Estimated by a model fitted to DFT

| crystal | theory | remark | W_sep [J m⁻²] |
|---|---|---|---|
| film of cubic rhodium silicide (100) on rhombohedral NaTlO2 (10-14) | ML-predicted r2SCAN+rVV10 | this method failed a lab check: work of separation | 1.9 |
| film of cubic zirconium carbide (100) on antifluorite diiridium phosphide (111) | ML-predicted r2SCAN+rVV10 | - | 3.5 |
| diniobium carbide (0001) with an yttrium (0001) overlayer | ML-predicted r2SCAN+rVV10 | this method has passed no lab check, and failed one on pairs that react | 3.4 |
| film of trigonal Ti6O (0001) on cubic lutetium monosulfide (100) | ML-predicted r2SCAN+rVV10 | - | 2.3 |
| film of cubic LaRh2 (110) on C15 YPt2 (110) | ML-predicted r2SCAN+rVV10 | - | 4.1 |
| P4/mbm Hf3Si2(111) on R-3m KLuS2(10-11) | ML-predicted r2SCAN+rVV10 | this method failed a lab check: work of separation | 1.1 |
| film of tetragonal manganese dioxide (110) on half-Heusler lithium zinc phosphide (110) | ML-predicted r2SCAN+rVV10 | - | 1.4 |
| film of hexagonal holmium (0001) on β′-NbRu (101) | ML-predicted r2SCAN+rVV10 | - | 3.6 |
| SnO2-ended barium stannate (001) with a nickel (001) overlayer | ML-predicted r2SCAN+rVV10 | this method failed a lab check: a work of adhesion's change between two substrates | 2.3 |
| film of NaTl-type LiGa (110) on rock-salt gadolinium antimonide (100) | ML-predicted r2SCAN+rVV10 | - | 1.3 |
| film of bcc sodium (100) on fcc thorium (111) | ML-predicted r2SCAN+rVV10 | - | 0.7 |
| P-3m1 Ta2C(0001) on Pnnm CuSe2(010) | ML-predicted r2SCAN+rVV10 | - | 3.6 |
| film of emplectite BiCuS2 (001) on orthorhombic Sr2In2O5 (100) | ML-predicted r2SCAN+rVV10 | - | 1 |
| film of rock-salt terbium arsenide (100) on cubic lanthanum monotelluride (100) | ML-predicted r2SCAN+rVV10 | - | 1 |
| film of orthorhombic cobalt digermanide (111) on cubic scandium monoselenide (100) | ML-predicted r2SCAN+rVV10 | - | 1.6 |
| film of cubic lanthanum monotelluride (100) on orthorhombic germanium monosulfide (100) | ML-predicted r2SCAN+rVV10 | this method failed a lab check: work of separation | 0.9 |
| Pm-3m Ti3AlC(100) on Pm-3m BaZrO3(100) | ML-predicted r2SCAN+rVV10 | this method failed a lab check: work of separation | 3.4 |
| film of α-V2C (110) on trigonal cadmium metaarsenate (10-10) | ML-predicted r2SCAN+rVV10 | this method failed a lab check: work of separation | 4.7 |
| nickel disilicide (111) with a lithium (110) overlayer | ML-predicted r2SCAN+rVV10 | this method has passed no lab check, and failed one on pairs that react | 2.2 |
| Fm-3m Al(111) on Fm-3m Pd(100) | ML-predicted r2SCAN+rVV10 | - | 4.7 |
| film of orthorhombic ruthenium diarsenide (101) on defect chalcopyrite zinc indium telluride (100) | ML-predicted r2SCAN+rVV10 | - | 1 |
| film of rhombohedral calcium carbonate (10-14) on orthorhombic magnesium silicon nitride (010) | ML-predicted r2SCAN+rVV10 | - | 1 |
| P63/mmc Zr(0001) on Fm-3m TaN(100) | ML-predicted r2SCAN+rVV10 | - | 3.5 |
| film of hexagonal aluminum diboride (0001) on trigonal magnesium iodide (0001) | ML-predicted r2SCAN+rVV10 | this method failed a lab check: work of separation | 0.3 |
| film of fcc platinum (100) on cubic TmAu (100) | ML-predicted r2SCAN+rVV10 | - | 5.2 |
| film of trigonal silver subfluoride (01-11) on cubic AuZn (110) | ML-predicted r2SCAN+rVV10 | - | 1.7 |
| Fm-3m HfN(100) on P4/nmm NaMgAs(001) | ML-predicted r2SCAN+rVV10 | this method failed a lab check: work of separation | 0.7 |
| film of bcc cesium (111) on cubic Ni3Ge (111) | ML-predicted r2SCAN+rVV10 | - | 1 |
| film of tin selenide (010) (Cmcm) on orthorhombic strontium pyroniobate (010) | ML-predicted r2SCAN+rVV10 | - | 0.4 |
| lead fluoride (110) with a platinum (001) overlayer | ML-predicted r2SCAN+rVV10 | this method failed a lab check: a work of adhesion's change between two substrates | 0.7 |
| film of fcc nickel (111) on cubic Cu3Au (100) | ML-predicted r2SCAN+rVV10 | - | 3.8 |
| I-42d AgAlS2(101) on Fm-3m CaO(100) | ML-predicted r2SCAN+rVV10 | - | 0.9 |